These calculated values have been blurred a little, so none is exact

| Formula | Space group | System | Functional | Remark | Result |
|---|---|---|---|---|---|
| monoclinic ZrO2 | - | nearest-neighbour pair of the Hf-on-Zr substitution and Ga substituting for Zr | approximate HSE06 | the host may rearrange around Ga_Zr–Hf_Zr(+1); the host may rearrange around Ga_Zr–Hf_Zr(+2) | transition level above valence band (+2/+1) 1.02 eV |
| monoclinic HfO2 | - | Ca_Hf substitution next to Ti on the Hf site | approximate HSE06 | - | binding energy (attraction positive) for Ca_Hf(-2) + Ti_Hf(-1) → Ca_Hf–Ti_Hf(-3) -0.26 eV |
| cubic diamond (C) | - | nitrogen in place of one carbon atom next to a nitrogen atom occupying a carbon site | approximate HSE06 | - | fixed-charge binding energy for N_C(0) + N_C(0) → N_C–N_C(0) 3.98 eV |
| 4H-SiC | P63mc | Be on Si's site next to vanadium (V, which isn't a vacancy) on Si's site | approximate HSE06 hybrid DFT | - | association energy (Fermi level at the valence band maximum, energy released on pairing) 0.07 eV |
| wurtzite GaN | - | Ge replacing a Ga atom next to substitutional In on the Ga sublattice | approximate HSE06 | - | stabilization energy of the pair in Ge_Ga(+1) + In_Ga(0) → Ge_Ga–In_Ga(+1) 0.28 eV |
| silicon | - | Se on the Si sublattice as a nearest neighbour of N at an interstitial site | approximate HSE06 | - | charge-neutral pair binding energy 1.29 eV |
| zinc-blende SiGe | F-43m | Sb_Si-F_i pair, an ordered alloy | approximate HSE06 | F_i can rearrange into a lower defect | binding energy (positive if they attract) (Sb_Si(+1) + F_i(-1) → Sb_Si–F_i(0)) 0.91 eV |
| β-Ga2O3 | - | nearest-neighbour configuration of interstitial H and a single Sn atom replacing Ga | approximate HSE06 | - | +2/0 charge-state transition energy above the VBM 4.2 eV |